ML-r2SCAN predicts that Re5B4 (C2/m) has a bare plasma frequency ωpl of 4.46 eV.
ML-r2SCAN predicts that NiBeSi (Pnma) has a bare plasma frequency ωpl of 4.42 eV.
ML-r2SCAN predicts that Sn5Au2Al (Pbam) has a bare plasma frequency ωpl of 5.58 eV.
ML-r2SCAN predicts that HfYCoZn (F-43m) has a bare plasma frequency ωpl of 3.06 eV.
ML-r2SCAN predicts that FFe2Ga3 (Cmcm) has a bare plasma frequency ωpl of 2.08 eV.
ML-r2SCAN predicts that LaMnCuGe2 (I-4m2) has a bare plasma frequency ωpl of 3.62 eV.
ML-r2SCAN predicts that CeFe2Si2 (I4/mmm) has a bare plasma frequency ωpl of 2.48 eV.
ML-r²SCAN, from the Fermi surface predicts that Ca3Gd4Sb4 (P-31m) has an average unscreened plasma frequency of 1.61 eV.